Properties predicted by machine learning (not simulated directly).

LiNiSn2S4 (Fmm2); ML-r2SCAN; predicted bandgap: 0.0 eV
Pt3Cs2Se (I4/mmm); ML-r2SCAN; predicted bandgap: 0.0 eV
Sc5PS4 (Immm); ML-r²SCAN+rVV10; formation energy from the elements: -2.1 eV per atom
Al0.8125In0.1875Sb/InP0.75As0.25 heterojunction on InAs(001); ML-HSE06 + spin-orbit coupling (remark: this method failed a lab check); hole barrier from the first layer into the second layer: 0.6 eV
K2GaSb2 (Pnma); ML-r2SCAN; r2SCAN high-frequency relative permittivity: 7.2
In8SbP7(1 0 0) slab (F-43m); ML-r²SCAN+rVV10; surface formation energy: 1.0 J m-2
Pd4RuGe (F-43m); ML-r2SCAN; predicted bandgap: 0.0 eV
TiNbAs2 (P4/mmm), neutral Ti-site vacancy (VTi), Ti-rich; ML-r2SCAN; formation energy: 1.2 eV
LaZn2Ga2(1 1 0) slab (I4/mmm); ML-r2SCAN; work function Φ: 3.7 eV
Na9Li3Tl4Cl24 (P2_1/c); ML-r2SCAN; r2SCAN high-frequency relative permittivity: 3.0
film of crystalline ZrAlC2 on a-SiO2; ML-r2SCAN (remark: a learned potential made the glass); work of separation W_sep without relaxation: 2.2 J m-2
amorphous Hf39Al33Sr28 oxide; ML-r²SCAN+rVV10 (remark: a learned potential made the glass); E-modulus: 102 GPa
a-Si0.59Sr0.41O1.59; ML-r²SCAN+rVV10 (remark: a learned potential made the glass); ΔE_form: -3.2 eV per atom
Rb2Ti(IO3)6 (R-3); ML-r2SCAN; predicted bandgap: 3.1 eV
Ba2HgSb2 (Pbam); ML-r²SCAN and r²SCAN+rVV10; εs: 21
BaGa2O4 (Cm), Ba self-interstitial (Ba_i), at the chemical potential limit most favorable to the defect; ML-r²SCAN with HSE06 band edges (remark: further charges may be stable); ΔHf (EF = E_VBM + Eg/2): 0.4 eV
Ga0.9375In0.0625As/Ga0.9375Al0.0625As heterojunction on Al0.3125Ga0.6875As(001); ML-HSE06 + spin-orbit coupling (remark: this method failed a lab check); electron barrier from the first layer into the second layer: 0.1 eV
ML BiOCl contacted by CoSi2(110); ML-r²SCAN+rVV10 with HSE06 band edges (remark: this method failed a lab check); electron barrier height: 0.0 eV
CsNbCl6 (C2/c); ML-r²SCAN+rVV10; mh: 7 m_0
La3FeSn (P4mm); ML-r2SCAN; plasma frequency: 2.8 eV
ZnP2Se6 (C2/c), Se-site vacancy (VSe), at the chemical potential limit most favorable to the defect; ML-r²SCAN with HSE06 band edges (remark: further charges may be stable); ΔHf (EF = E_VBM + Eg/2): 1.0 eV
a-As25Ge5Se52Te18; ML-r²SCAN+D3 (remark: a learned potential made the glass); predicted Eg excluding tail states: 1.5 eV
bilayer CaBr2O4; ML-r²SCAN+rVV10 (remark: this method failed a lab check); work of adhesion (Wad): 0.36 J m-2
a-Na0.74Sn0.1In0.09Ga0.07O0.81; ML-r²SCAN+rVV10 (remark: a learned potential made the glass); ΔE_form: -1.8 eV per atom
Hf3Si(5 1 0) slab (P4_2/n); ML-r²SCAN+rVV10; work function Φ: 3.8 eV
Hg3Te2Se (Cc), Cr-on-Te substitution (CrTe); an ML model of the study of a defect (r²SCAN+rVV10, against HSE06's band edges, with one trapped carrier's self-interaction removed) (remark: further charges may be stable); defect formation energy at mid-gap under the most favorable growth conditions: 2.0 eV
ML phosphorene contacted by Y(0001); ML-r²SCAN+rVV10 with HSE06 band edges (remark: this method failed a lab check); electron barrier height: 0.7 eV
SbAsO3 (P21/c), Sn on Sb's site; an ML model of the study of a defect (r²SCAN+rVV10, against HSE06's band edges) (remark: further charges may be stable); defect formation energy at mid-gap under the most favorable growth conditions: 1.4 eV
ScAlCo2O6 (Pmm2); ML-r²SCAN+U; mh: 5 m_0
TmFe2O4Br(1 0 2) slab (P4/mmm); ML-r2SCAN; surface formation energy: 0.8 J m-2
CaNi2 (R-3); ML-r2SCAN; predicted bandgap: 0.0 eV
SnGeS2 (P2_1/c); ML-r²SCAN+rVV10; G: 20 GPa